Predictions of a model fitted to DFT for known or invented materials (not first-principles results):

When GaAs/Al0.25Ga0.75As on GaAs0.875P0.125(001) is calculated with ML-HSE06+SOC (remark: this method failed a lab check), the electron barrier from the first layer into the second is 0.17 eV.

We ran ML-HSE06+SOC on AlP/GaAs$_{0.5625}$P$_{0.3125}$Sb$_{0.125}$ (substrate: GaAs(001)) (remark: this method failed a lab check) and found that its electron barrier from the first layer into the second is 0.49 eV.